## MgY2Si3 (#191)
ML-r2SCAN results
specific heat capacity at constant volume cV (T = 298 K): 0.47 kJ/(kg K)

## Mg5WOs6 (Immm)
ML-r2SCAN results
Poisson's ratio ν: 0.28

## TiRe (100) grown on GaAs (110)
ML-r2SCAN+rVV10 results
minimum distance across the interface d_min: 2.4 Å

## Al3Ti3YLa2O15 (#8)
ML-r2SCAN results
effective mass of electrons along the crystallographic c axis: 2.0 m_0